Within ML-r2SCAN shifted to the HSE06 gap, BaSrMgSb2 in No. 176 is found to have a refractive index perpendicular to the c axis at 589 nm of 3.73.

LiHo(TiSe3)2 in No. 148 was studied in ML-r2SCAN shifted to the HSE06 gap, where its long-wavelength refractive index equals 3.26.

Within ML-r2SCAN meta-GGA, SrY12Co6 in No. 204 is found to have an interband imaginary permittivity ε″ at 1.5 eV of 23.6.

Within ML-r2SCAN meta-GGA, SbO(PO4) in No. 15 is found to have a single-crystal elastic constant C13 of 70 GPa.